A fitted model's guesses:

When MoSSe monolayer (S side down) supported on Au(111) is calculated with ML-r²SCAN+rVV10, the unrelaxed work of separation is 0.64 J/m².
When a native B interstitial in hexagonal boron phosphide (space group No. 186) is calculated with ML-HSE06 (remark: further charges may be stable), the transition level above valence band (0/-1) is 1.34 eV.
We ran ML-r²SCAN on monoclinic Rb2BiNpO6 (space group No. 5) and found that its energy of formation is -2.21 eV/atom.
We ran ML-r²SCAN on orthorhombic cerium thioborate (space group No. 33) and found that its static permittivity is 14.5.
When the α-Ga2O3(0001)/Ag3Sb interface is calculated with ML-r²SCAN with HSE06 band edges (remark: this method failed a lab check), the electron barrier is 1.86 eV.
When tetragonal Sr3TiO5(103) (space group No. 123) is calculated with ML-r²SCAN, the ionization energy is 3.55 eV.
We ran ML-r²SCAN on amorphous (SiO2)0.744(Al2O3)0.111(SrO)0.144 (remark: a learned potential made the glass) and found that its formation energy is -3.03 eV/atom.
We ran ML-r²SCAN on amorphous La51Ba49 oxide (remark: a learned potential made the glass) and found that its static dielectric constant is 20.4.